Neither calculated nor measured, every value below is a machine-learned model's estimate of what the named method would find. Some random noise has been added.

The value we adopt for the ML-predicted hybrid DFT (HSE06) binding energy of the complex (> 0 is attractive) for neutral defects of the Fe(Ge)–Nb(i) complex in zincblende SiGe (compositionally ordered alloy) is 2.6 eV.
For the Cu_Si-Al_Si complex in Si-I, we find the ML-predicted hybrid DFT (HSE06) association energy (positive = bound) for neutral pair from neutral constituents to be 0.6 eV.
In this work, the film-substrate work of separation (including relaxation, with the impurity remaining on the surface where it is more stable) for an overlayer of Pt(111) on GeO2(110) (rutile structure) with a sheet density of 4.2e14 O atoms per cm² at the buried interface (remark: this method failed a lab check: a work of adhesion's change between two substrates) at the ML-predicted r2SCAN+rVV10 level is 1.2 J/m².
As for As on O's site next to Au on Al's site in theta-Al2O3 (C2/m), the E<sub>b</sub> (neutral defects, positive means attraction) with ML-predicted hybrid DFT (HSE06) comes out at about 2.3 eV.
ML-predicted hybrid DFT (HSE06) | a Co-on-Ge substitution adjacent to an interstitial N atom (Co_Ge–N_i) in zincblende SiGe (F-43m, ordered alloy phase) | binding energy of the complex (neutral pair from neutral constituents, energy cost of separating the pair) | 1.31 eV
Q: What is the ML-predicted DFT (r2SCAN) segregation energy (dopant energy at the best interface site minus that inside the semiconductor) for Ge at a site normally held by Si at the boundary between Si(110) and a film of Pb (fcc) (remark: an idealized interface)? A: -0.2 eV.
